rhombohedral Au<sub>4</sub>SbAs<sub>10</sub> (R3m) / ML-r²SCAN / bulk resistivity × electron mean free path 33.6 ×10⁻¹⁶ Ω m²
orthorhombic MoFe<sub>6</sub>Au<sub>5</sub> (Cmmm) / ML-r²SCAN / bulk resistivity × electron mean free path 13.6 ×10⁻¹⁶ Ω m²
rhombohedral CePtAl<sub>4</sub>Ge<sub>2</sub> (R-3m) / ML-r²SCAN / bulk resistivity × electron mean free path 33.5 ×10⁻¹⁶ Ω m²
Sc2TlP (I4/mcm) / ML-r²SCAN+rVV10 / bulk resistivity × electron mean free path 21.2 ×10⁻¹⁶ Ω m²
tetragonal Mg<sub>2</sub>Pt<sub>3</sub>ZnAl<sub>4</sub> (P-4m2) / ML-r²SCAN / bulk resistivity × electron mean free path 12.5 ×10⁻¹⁶ Ω m²
Ge5Pt2Cu (Immm) / ML-r²SCAN / bulk resistivity × electron mean free path 15.3 ×10⁻¹⁶ Ω m²
Hf6AgGe2 (P-3) / ML-r²SCAN / bulk resistivity × electron mean free path 18.7 ×10⁻¹⁶ Ω m²
Zn5Cu4SnPd2 (C222) / ML-r²SCAN / bulk resistivity × electron mean free path 11.8 ×10⁻¹⁶ Ω m²
LaPtSiN (P4/nmm) / ML-r²SCAN / bulk resistivity × electron mean free path 17.7 ×10⁻¹⁶ Ω m²
La5RhGa2 (Pbam) / ML-r²SCAN / bulk resistivity × electron mean free path 29.7 ×10⁻¹⁶ Ω m²
tetragonal ordered Hf<sub>0.25</sub>Zr<sub>0.5</sub>Ti<sub>0.25</sub> (I-4m2) / ML-r²SCAN / bulk resistivity × electron mean free path 8.6 ×10⁻¹⁶ Ω m²
orthorhombic TaV<sub>5</sub>B<sub>7</sub> (Amm2) / ML-r²SCAN / bulk resistivity × electron mean free path 13.2 ×10⁻¹⁶ Ω m²